Surrogate-model predictions

ML-predicted HSE06 run on hexagonal La2O3 [P-3m1], C on La's site next to interstitial N (remark: shallow levels aren't counted) finished: thermodynamic charge transition level (+4/+3) from the valence band = 1.78 eV
ML-estimated HSE06 run on o-HfO2 [Pca21], P on Hf's site next to Sc on Hf's site (remark: shallow levels aren't counted) finished: transition level above valence band (+2/+1) = 0.61 eV
surrogate HSE06 run on zinc-blende GaSb, Si in place of one Sb atom next to a Mn interstitial (remark: shallow levels aren't counted) finished: position of the +1/0 level above the VBM = 0.33 eV
ML-estimated HSE06 run on bixbyite In2O3 [Ia-3], P on In's site next to a vacancy of O (remark: shallow levels aren't counted) finished: ε(+4/+2) referenced to the valence band edge = 1.85 eV
ML-estimated HSE06 run on BN [F-43m], substitutional Sn on the B site immediately neighbouring the As-on-N substitution (remark: shallow levels aren't counted) finished: transition level above valence band (+2/+1) = 0.42 eV
estimated HSE06 run on wurtzite GaN [P63mc], complex of Re on the Ga site and a Zn_Ga substitution (remark: shallow levels aren't counted) finished: +1/0 ionization level above the VBM = 2.04 eV
ML-HSE06 run on cubic Y2O3 [Ia-3], nearest-neighbour configuration of the B-on-Y substitution and substitutional P on the O site (remark: shallow levels aren't counted) finished: transition level above valence band (+3/+1) = 2.78 eV
surrogate HSE06 run on β-Ga2O3, nearest-neighbor pair of a Mn_Ga substitution and B in place of one Ga atom (remark: shallow levels aren't counted) finished: transition level above valence band (+1/0) = 1.74 eV